crystal	space group	method	predicted energy gap [eV]
Ba-Mg-Ga compound Ba3Mg7Ga4	C2/m, no. 12	ML-r2SCAN	0.00